{"compound": "NaZnPO4·H2O (0 1 0)", "space_group": "Pna2_1, orthorhombic", "system": "from the bulk band edges", "method": "ML-HSE", "ionization potential [eV]": 7.77}
{"compound": "Ca3Ga4O9 (2 0 1)", "space_group": "Cmm2, orthorhombic", "system": "from the bulk band edges", "method": "ML-r²SCAN", "ionization potential [eV]": 6.62}
{"compound": "HfO2", "space_group": "P3221", "system": "(01-11) surface, from the bulk band edges", "method": "ML-HSE", "ionization potential [eV]": 8.18}
{"compound": "Ba2CrO6V (1 0 -1)", "space_group": "P2_1/c, monoclinic", "system": "from the bulk band edges", "method": "ML-HSE", "ionization potential [eV]": 5.74}
{"compound": "VTaF6", "space_group": "Fm-3m", "system": "(110) surface, from the bulk band edges", "method": "ML-HSE", "ionization potential [eV]": 4.87}
{"compound": "Ba2GdO6Sb (1 1 1)", "space_group": "P2_1/c, monoclinic", "system": "from the bulk band edges", "method": "ML-r²SCAN", "ionization potential [eV]": 6.07}
{"compound": "AuLi3S2 (1 1 -1)", "space_group": "P2_1, monoclinic", "system": "from the bulk band edges", "method": "ML-r²SCAN", "ionization potential [eV]": 5.06}
{"compound": "Li2Mg2O3 (01-15)", "space_group": "R-3m, rhombohedral", "system": "from the bulk band edges", "method": "ML-HSE", "ionization potential [eV]": 5.59}
{"compound": "AlO4Sb (0 1 0)", "space_group": "P2/c, monoclinic", "system": "from the bulk band edges", "method": "ML-HSE", "ionization potential [eV]": 9.09}
{"compound": "Br3Y (0001)", "space_group": "R-3, rhombohedral", "system": "from the bulk band edges", "method": "ML-r²SCAN+rVV10", "ionization potential [eV]": 7.67}
{"compound": "CsS2Sm (0001)", "space_group": "R-3m, rhombohedral", "system": "from the bulk band edges", "method": "ML-r²SCAN+rVV10", "remark": "4f levels left out", "ionization potential [eV]": 2.04}
{"compound": "B7AsP6", "space_group": "C2", "system": "(11-1) surface, from the bulk band edges", "method": "ML-r²SCAN+rVV10", "ionization potential [eV]": 5.34}